Values estimated by a neural network for materials that may not exist (not simulated directly):

Calculations on orthorhombic LuTaO4 [Pmmn] with ML-r²SCAN yield a bulk modulus of 174 GPa.

With ML-r2SCAN+rVV10, we obtain for Sr2SeBr2 [R-3m] a bulk modulus of 20 GPa.